crystal; theory; interface energy [J/m²]
gallium antimonide (110) with a dihafnium silicide overlayer; ML-r2SCAN; 0.97
InGaAs₂(110) with a ZrNi₂Si₂ overlayer; ML-r2SCAN; 1.08
LaRh3 on CdS(10-10); ML-r2SCAN; -0.77
4H-SiC(0001) with a LaPd₅ overlayer; ML-r2SCAN; 0.74
F-terminated diamond(110) with a ZrRu overlayer; ML-r2SCAN; -3.89
InAlAs₂(110) with a NiGa overlayer; ML-r2SCAN; 0.93
Sc5Si3 on ZnO(10-10); ML-r2SCAN; -3.68
c-BN(001) with a lanthanum overlayer; ML-r2SCAN; 1.87
c-BN(110) with a VCoSi overlayer; ML-r2SCAN; 4.31
α-Ga₂O₃(0001) with a TaPt₃ overlayer; ML-r2SCAN; 1.48
O-terminated diamond(110) with a triiron silicide overlayer; ML-r2SCAN; 0.14
boron phosphide (110) with a ZrPt₃ overlayer; ML-r2SCAN; 1.72